| Formula | Symmetry | Functional | Result |
|---|---|---|---|
| magnesium beryllium sulfide (Mg₃BeS₄) | I4̄2m | ML-r²SCAN, of the electrons alone, at long wavelengths | refractive index n 2.01 |
| titanium rhodium germanide (Ti₄RhGe₃) | Cmmm | ML-DFT-r2SCAN | longitudinal sound velocity 5.93 km/s |